ML estimates.

[ML-HSE06] Ca2Sb2O5 [Pnma, no. 62]: estimated Eg (direct) = 2.91 eV
[ML-r2SCAN+U] RuNa2Cl4 [Pbam, no. 55]: average phonon frequency = 170 cm⁻¹
[ML-r²SCAN] copper gallium disulfide (CuGaS2) [I-42d, no. 122]: Young modulus = 102 GPa
[ML-r²SCAN] NiBaSi3 [P21/m, no. 11]: max. plasma freq. = 4.47 eV
[ML-HSE06] Sn16CdCu12Zn3O48 [Fm-3, no. 202]: μ_0M_s = 0.028 T
[ML-r²SCAN] Ga3CuLa [I-4m2, no. 119]: 550 nm reflectance = 56.1 %
[ML-r2SCAN+U] Ti2SiGeO4 [P-1, no. 2]: stiffness coefficient c66 = 54.6 GPa
[ML-r²SCAN] Ti4Si3GeO16 [I-4m2, no. 119]: hole polaron binding energy = 322 meV
[ML-r2SCAN+U shifted to the HSE06 gap] V2HfMgO6 [P1, no. 1]: optical birefringence at 589 nm = 0.117
[ML-r²SCAN] IrTiSr2O6 [Cm, no. 8]: spin polarization of the density of states at the Fermi level = -95 %
[ML-r²SCAN] Ce4Tm11Te22 [C2/m], (31-1) surface: mean of the two principal surface stresses (tension positive) = 0.81 N/m
[ML-r2SCAN+rVV10] Mg(0001)/zinc blende-type SiC(110) interface (remark: this method failed a lab check): Young's contact angle = 0 degrees
[ML-r2SCAN+rVV10 with HSE06 band edges] Fm-3m CaTe(100) on Pbca HfO2(001): CBO (film − the substrate) = -0.34 eV
[ML-r2SCAN+rVV10 and r2SCAN] SnBeAg2S4 [Pc, no. 7]: magnitude of the piezoelectric charge constant under hydrostatic pressure = 0.65 pC/N
[ML-r2SCAN+rVV10] ZnBa2SbN [P21/m, no. 11], (001) surface: mean of the two principal surface stresses (tension positive) = 0.50 N/m
[ML-r²SCAN] NiTaGe2 [P4/nmm, no. 129]: bulk modulus = 177 GPa